Machine-learned estimates follow: all values approximate what the named method would give, and none is a calculation or measurement. Some random noise has been added.

For a system consisting of magnesium substituting for Si at the plane of contact between ScPt3 (relaxed from COD 1523300) and Si(111) (remark: an idealized interface), the ML-r²SCAN energy of segregation (dopant at the optimal interface site minus dopant in the semiconductor) is -3.4 eV.
The table lists the ML-HSE binding energy (positive if they attract) (between neutral defects) for the lanthanum–cobalt complex (La$_\text{Zr}$–Co$_\text{i}$) in monoclinic hafnium zirconate (HfZrO$_4$) (Pc, alloy in an ordered configuration) as 4.7 eV.
The predicted interfacial segregation energy for substitutional tin at the buried interface of VIr (relaxed from COD 2310206)-covered Si(001) (remark: an idealized interface), using ML-r²SCAN, is about -0.6 eV.
ML-HSE predicts the binding energy (isolated defects minus complex) for neutral defects for S_O–Sb_Ti in rutile titanium(IV) oxide to be -0.1 eV.
Going by ML-HSE, the Eb for neutral pair from neutral constituents (energy released on pairing) for a Co_Si-S_C pair in 3C-SiC should be about 3.07 eV.
With the ML-r²SCAN functional, the segregation energy (minimum dopant energy over interface sites minus its energy within the semiconductor) for the Ta_i defect at the Al2Hf2O7/Si(001) interface (remark: an idealized interface; a learned potential made the glass) works out to about 0.1 eV.
The ML-HSE functional places the binding energy (neutral pair from neutral constituents, positive means attraction) for a complex of an Y dopant on a Zn site and a Ta interstitial defect in zinc-blende ZnSe at 0.8 eV.
Applied to the Co_i defect at an interface site in the ScPd3 (relaxed from COD 1523568)/Ge(111) stack (remark: an idealized interface), ML-r²SCAN gives the interfacial segregation energy (energy at the preferred interface site, taking the semiconductor interior as zero) as about -1.6 eV.
For reference, the ML-HSE binding energy (positive if they attract) (between neutral defects) for a vacancy of O next to Sr on Ti's site in anatase TiO2 (I41/amd) is 5.01 eV.
Method: ML-r²SCAN; property: interfacial work of separation; structure: an overlayer of Ru(0001) on BaO-terminated BaZrO3(001) (cubic perovskite type) with aluminum at an areal density of 10.4 nm^-2 at the buried interface (remark: not checked against measurements); value: 0.64 J/m^2.
Question: For interstitial Cr paired with substitutional Re in α-germanium, what is the binding energy (positive if they attract) (between neutral defects) in ML-HSE? Answer: 2.48 eV.
Turning to Hf(0001) on CoSi(001) (FeSi type) with fluorine impurities at 3.1e14 cm⁻² between them (remark: this method has passed no lab check, and failed one on pairs that react), the ML-r²SCAN+rVV10 relaxed work of adhesion amounts to 3.33 J/m^2.
Based on ML-r²SCAN, the energy of segregation (dopant at the optimal interface site minus dopant in the semiconductor) for interstitial ruthenium in the interfacial region of Ba (bcc)/Si(001) (remark: an idealized interface) is estimated at about -1.8 eV.
The ML-r²SCAN number for the interface segregation energy of the Li_i defect sitting between the WGe2 film and the Si(001) surface (remark: an idealized interface) is -0.93 eV.
If you need the E_bind (positive if bound) for neutral defects for Cu substituting for Ge next to Li substituting for Ge in zinc-blende SiGe (F-43m, No. 216, atomically ordered alloy), ML-HSE gives 0.94 eV.
Next is an interface between Ni4B3 (relaxed from COD 1510942) and Si(001) containing the Co_i defect (remark: an idealized interface), where ML-r²SCAN puts the energy of segregation (dopant at the optimal interface site minus dopant in the semiconductor) at -2.35 eV.
ML-r²SCAN predicts the dopant segregation energy (best interface site relative to the semiconductor interior, negative if the interface is preferred) for ZrIr2 (relaxed from COD 1522490) on Si(001) with beryllium on the Si sublattice at the interface (remark: an idealized interface) to be about -1.7 eV.
[ML-HSE] The binding energy (neutral pair relative to its separate neutral parts, positive if bound) for an adsorbed copper atom as a nearest neighbour of an added chromium atom on top of the layer in 1L MoSe2 is 1.1 eV.
